Predictions of a model fitted to DFT for known or invented materials:

| Formula | Symmetry | System | Functional | Remark | Result |
|---|---|---|---|---|---|
| Zr₅Ge₃(101̄0) contact on SrBi₂O₄(100) | - | - | ML-r2SCAN+rVV10 with HSE06 band edges | this method failed a lab check | n-type SBH 0.25 eV |
| GeTa2O6 | P1 | (01-2) surface, from the bulk band edges | ML-HSE06 | - | VBM depth below vacuum 7.32 eV |